Approximate values from a learned model for possibly hypothetical materials.

ML-r2SCAN+rVV10 with HSE06 band edges predicts that the 1L InSe/Sb(01-12) interface (remark: this method failed a lab check) has an n-type Schottky barrier of 0.28 eV. ML-r2SCAN+rVV10 with HSE06 band edges gives the 1L BiOBr/Ta2Se interface (remark: this method failed a lab check) an n-type Schottky barrier of -0.41 eV. ML-r2SCAN+rVV10 with HSE06 band edges predicts that the 1L MoSSe (S side down)/Cu3Au(111) interface (remark: this method failed a lab check) has an n-type Schottky barrier of 0.39 eV. ML-r2SCAN+rVV10 with HSE06 band edges predicts that the 1L phosphorene/Pt(111) interface (remark: this method failed a lab check) has an n-type Schottky barrier of 0.37 eV. ML-r2SCAN+rVV10 with HSE06 band edges gives monolayer BiOBr on Au(111) (remark: this method failed a lab check) an n-type Schottky barrier of -0.08 eV. ML-r2SCAN+rVV10 with HSE06 band edges gives the 1L GaTe/ZrSiTe interface (remark: this method failed a lab check) an n-type Schottky barrier of 1.35 eV. ML-r2SCAN+rVV10 with HSE06 band edges predicts that the 1L ZrNCl/V(110) interface (remark: this method failed a lab check) has an n-type Schottky barrier of -0.18 eV. ML-r2SCAN+rVV10 with HSE06 band edges gives the 1L HfS2/In(001) interface (remark: this method failed a lab check) an n-type Schottky barrier of 0.27 eV. ML-r2SCAN+rVV10 with HSE06 band edges gives the 1L BiOI/CoSi2(111) interface (remark: this method failed a lab check) an n-type Schottky barrier of 0.06 eV. ML-r2SCAN+rVV10 with HSE06 band edges predicts that the 1L Sb2Te3/Ca2N interface (remark: this method failed a lab check) has an n-type Schottky barrier of -0.28 eV. ML-r2SCAN+rVV10 with HSE06 band edges predicts that monolayer h-BN on TiC(100) (remark: this method failed a lab check) has an n-type Schottky barrier of 3.08 eV. ML-r2SCAN+rVV10 with HSE06 band edges predicts that the 1L MoSSe (S side down)/Au(100) interface (remark: this method failed a lab check) has an n-type Schottky barrier of 0.51 eV. ML-r2SCAN+rVV10 with HSE06 band edges predicts that the 1L h-BN/NiSi2(111) interface (remark: this method failed a lab check) has an n-type Schottky barrier of 3.20 eV. ML-r2SCAN+rVV10 with HSE06 band edges predicts that the 1L PdSe2/ZrN(100) interface (remark: this method failed a lab check) has an n-type Schottky barrier of 0.93 eV. ML-r2SCAN+rVV10 with HSE06 band edges predicts that the 1L h-BN/PtTe2 interface (remark: this method failed a lab check) has an n-type Schottky barrier of 3.18 eV. ML-r2SCAN+rVV10 with HSE06 band edges gives the 1L MoTe2/Mo(111) interface (remark: this method failed a lab check) an n-type Schottky barrier of 0.63 eV. ML-r2SCAN+rVV10 with HSE06 band edges predicts that monolayer WSSe (S side down) on ZrC(100) (remark: this method failed a lab check) has an n-type Schottky barrier of 0.20 eV. ML-r2SCAN+rVV10 with HSE06 band edges predicts that the 1L BiOI/Ti2CCl2 interface (remark: this method failed a lab check) has an n-type Schottky barrier of -0.04 eV. ML-r2SCAN+rVV10 with HSE06 band edges predicts that the 1L h-BN/Re(10-10) interface (remark: this method failed a lab check) has an n-type Schottky barrier of 2.43 eV. ML-r2SCAN+rVV10 with HSE06 band edges predicts that the 1L PdSe2/Pt(111) interface (remark: this method failed a lab check) has an n-type Schottky barrier of 1.05 eV. ML-r2SCAN+rVV10 with HSE06 band edges predicts that the 1L GaTe/Y(0001) interface (remark: this method failed a lab check) has an n-type Schottky barrier of 1.00 eV. ML-r2SCAN+rVV10 with HSE06 band edges gives monolayer GaTe on Tl(10-10) (remark: this method failed a lab check) an n-type Schottky barrier of 0.39 eV. ML-r2SCAN+rVV10 with HSE06 band edges predicts that the 1L GeS/Cr(100) interface (remark: this method failed a lab check) has an n-type Schottky barrier of 1.08 eV. ML-r2SCAN+rVV10 with HSE06 band edges gives the 1L TiS3/TaC(100) interface (remark: this method failed a lab check) an n-type Schottky barrier of 0.10 eV. ML-r2SCAN+rVV10 with HSE06 band edges predicts that the 1L TiS3/ZrN(100) interface (remark: this method failed a lab check) has an n-type Schottky barrier of 0.11 eV. ML-r2SCAN+rVV10 with HSE06 band edges gives the 1L SnSe/TiTe2 interface (remark: this method failed a lab check) an n-type Schottky barrier of 1.42 eV. ML-r2SCAN+rVV10 with HSE06 band edges predicts that the 1L WSi2N4/HfSiS interface (remark: this method failed a lab check) has an n-type Schottky barrier of 1.84 eV. ML-r2SCAN+rVV10 with HSE06 band edges predicts that the 1L PdS2/CoSi2(111) interface (remark: this method failed a lab check) has an n-type Schottky barrier of 0.76 eV. ML-r2SCAN+rVV10 with HSE06 band edges gives the 1L ZrS2/Ir(110) interface (remark: this method failed a lab check) an n-type Schottky barrier of 0.69 eV. ML-r2SCAN+rVV10 with HSE06 band edges predicts that the 1L GeSe/Co(0001) interface (remark: this method failed a lab check) has an n-type Schottky barrier of 0.98 eV. ML-r2SCAN+rVV10 with HSE06 band edges predicts that the 1L Bi2Te3/Ti(11-20) interface (remark: this method failed a lab check) has an n-type Schottky barrier of -0.58 eV. ML-r2SCAN+rVV10 with HSE06 band edges predicts that the 1L HfS2/Rh(111) interface (remark: this method failed a lab check) has an n-type Schottky barrier of 0.55 eV.